Surrogate-model predictions

Calculations on Ca2PI(10-14) [R-3m]/magnesium oxide (100) [Fm-3m] with estimated r2SCAN+rVV10 yield a W_sep of 0.5 J/m2.
Calculations on Pnma IrSi(010) on Fm-3m Cs2ZrCl6(111) with estimated r2SCAN+rVV10 (remark: this method failed a lab check: work of separation) yield a W_sep of 0.4 J/m2.
With estimated r2SCAN+rVV10, we obtain for P42/mnm MoO2(100) on C2/m TaTe2(20-1) a W_sep of 0.4 J/m2.
With estimated r2SCAN+rVV10, we obtain for Imm2 Cu2GeTe3(010) on Im-3m Mo(110) a W_sep of 2.4 J/m2.
Calculations on ZrW2(100) [Fd-3m]/NdHg(100) [Pm-3m] with estimated r2SCAN+rVV10 yield a W_sep of 3.7 J/m2.
Calculations on potassium iodide (100) [Fm-3m]/Sr4As2O(001) [I4/mmm] with estimated r2SCAN+rVV10 yield a W_sep of 0.6 J/m2.
Calculations on barium carbonate (001) [Pnma]/Sr3P2O8(0001) [R-3m] with estimated r2SCAN+rVV10 yield a W_sep of 0.7 J/m2.
Calculations on aluminum(110) [Fm-3m]/dysprosium(0001) [P63/mmc] with estimated r2SCAN+rVV10 yield a W_sep of 2.5 J/m2.
With estimated r2SCAN+rVV10, we obtain for rhenium(0001)/B-type pentoxide-structured niobium pentoxide (100) (remark: this method failed a lab check: a work of adhesion's change between two substrates) a W_sep of 1.5 J/m2.
With estimated r2SCAN+rVV10, we obtain for CuZn(110)/tugarinovite-structured tungsten dioxide (111) (remark: this method has passed no lab check, and failed one on pairs that react) a W_sep of 1.5 J/m2.
Calculations on iridium(110) [Fm-3m]/RbAgO(110) [I4/mmm] with estimated r2SCAN+rVV10 (remark: this method failed a lab check: work of separation) yield a W_sep of 1.2 J/m2.
Calculations on Pm-3m FeCo(110) on P-3m1 TiS2(0001) with estimated r2SCAN+rVV10 (remark: this method failed a lab check: work of separation) yield a W_sep of 2 J/m2.
Calculations on thulium(0001) [P63/mmc]/NdCd(111) [Pm-3m] with estimated r2SCAN+rVV10 yield a W_sep of 2.2 J/m2.
Calculations on Ir(111) on Y-ended YB2(11−21) (aluminium diboride structure) with estimated r2SCAN+rVV10 (remark: this method has passed no lab check, and failed one on pairs that react) yield a W_sep of 3.5 J/m2.
With estimated r2SCAN+rVV10, we obtain for copper(II) sulfide (0001) [P63/mmc]/potassium hexachloroplatinate (111) [Fm-3m] (remark: this method failed a lab check: work of separation) a W_sep of 0.6 J/m2.
With estimated r2SCAN+rVV10, we obtain for sodium(100) [Im-3m]/tungsten diselenide (0001) [P63/mmc] (remark: this method failed a lab check: work of separation) a W_sep of 0.6 J/m2.